crystal, symmetry, system, theory, remark, result
β-FeSi₂, -, "In_Si center, in the growth that favours it most", ML-r2SCAN with HSE06 band edges, further charges may be stable, defect formation energy E^f for a mid-gap Fermi level 2.2 eV
Hf1 S3 Se1 Sn2, Pnma, "Br_S center, in the growth that favours it most", ML-r2SCAN+rVV10 with HSE06 band edges, further charges may be stable, defect formation energy E^f for a mid-gap Fermi level 0.3 eV
Te2S3Br2, P-1, "Te vacancy, in the growth that favours it most", ML-r2SCAN+rVV10 with HSE06 band edges, further charges may be stable, defect formation energy E^f for a mid-gap Fermi level 1.1 eV
BaTiO3, C2221, "F on O's site, in the growth that favours it most", ML-r2SCAN with HSE06 band edges, further charges may be stable, defect formation energy E^f for a mid-gap Fermi level -1.7 eV
CaS3, P-421m, "N on S's site, in the growth that favours it most", ML-r2SCAN+rVV10 with HSE06 band edges, further charges may be stable, defect formation energy E^f for a mid-gap Fermi level 2.9 eV
InTaO4, P2/c, "Hf on Ta's site, in the growth that favours it most", ML-r2SCAN with HSE06 band edges, further charges may be stable, defect formation energy E^f for a mid-gap Fermi level 0.1 eV
Co1 O6 Sr2 Ta1, Fm3̄m, "F_O center, in the growth that favours it most", ML-r2SCAN with HSE06 band edges, further charges may be stable, defect formation energy E^f for a mid-gap Fermi level 0.5 eV
Bi1 I3, R3̄, "Hᵢ center, in the growth that favours it most", ML-r2SCAN+rVV10 with HSE06 band edges, further charges may be stable, defect formation energy E^f for a mid-gap Fermi level 1.8 eV
Ga1 S5 Sc1 Sr2, Cmc2₁, "Dy_Sr center, in the growth that favours it most", ML-r2SCAN with HSE06 band edges, further charges may be stable, defect formation energy E^f for a mid-gap Fermi level -0.2 eV
O6 Sc1 Y3, Cmc2₁, "Mg_Y center, in the growth that favours it most", ML-r2SCAN with HSE06 band edges, further charges may be stable, defect formation energy E^f for a mid-gap Fermi level 0.4 eV
ordered CdSe₀.₈S₀.₂, Immm, "Va_Cd center, in the growth that favours it most", ML-r2SCAN+rVV10 with HSE06 band edges, further charges may be stable, defect formation energy E^f for a mid-gap Fermi level 1.1 eV
Au1 Bi1 Sr1 Te3, P2₁/m, "Ba_Au center, in the growth that favours it most", ML-r2SCAN+rVV10 with HSE06 band edges, further charges may be stable, defect formation energy E^f for a mid-gap Fermi level 2.8 eV
MgCr2Se4, Fd-3m, "Mg on Cr's site, in the growth that favours it most", ML-r2SCAN with HSE06 band edges, further charges may be stable, defect formation energy E^f for a mid-gap Fermi level 0.5 eV
S1 Zn1, F4̄3m, Hᵢ center, "an ML model of the study of a defect (r2SCAN, against HSE06's band edges)", further charges may be stable, "defect formation energy E_f (EF at midgap, most favorable chemical potentials) 2.2 eV"
Cs2TiFePb3Se3S4, P-1, interstitial Au, "an ML model of the study of a defect (r2SCAN+rVV10, against HSE06's band edges)", further charges may be stable, "defect formation energy E_f (EF at midgap, most favorable chemical potentials) 0.9 eV"
Al1 F3, R3̄c, "Ga_Al center, in the growth that favours it most", ML-r2SCAN with HSE06 band edges, further charges may be stable, defect formation energy E^f for a mid-gap Fermi level 0.2 eV